Output of a DFT surrogate.

crystal & space group & case & method & remark & result \\
\hline
Ge$_{2}$SbAs$_{3}$ & Pbam & - & ML-r2SCAN & - & shear modulus 13.4 GPa \\
Al$_{3}$W$_{2}$O$_{5}$Cl$_{2}$ & I4/mmm & - & ML-HSE06 & - & enthalpy of formation -2.17 eV/atom \\
Au(100)/Cs$_{2}$PtC$_{2}$(10-10) interface & - & - & ML-r2SCAN+rVV10 & this method failed a lab check & work of separation per unit area 0.58 J/m^2 \\
CrN(100)/NbAs(103) interface & - & - & ML-r2SCAN+rVV10 & this method failed a lab check & work of separation per unit area 1.34 J/m^2 \\
NaBH$_{4}$ (sodium tetrahydroborate) & P4$_{2}$/nmc & (001) surface, from the bulk band edges & ML-HSE06 & - & E$_{vac}$ − E$_{VBM}$ 8.03 eV \\
LaMg$_{5}$Cu$_{2}$ & Immm & (001) surface & an ML model of the study of adsorption in HSE06 (starting from r2SCAN's structures) & - & OH adsorption energy (HSE06) -1.91 eV \\
ZrNi$_{2}$Ga/BP(110) & - & - & ML-r2SCAN & - & areal energy density of the interface 1.11 J/m^2 \\
MgC$_{2}$S$_{2}$O$_{6}$F$_{6}$ (magnesium trifluoromethanesulfonate) & P-1 & - & ML-r2SCAN+rVV10 & - & hole effective mass m$_{p}$* 11.6 m0 \\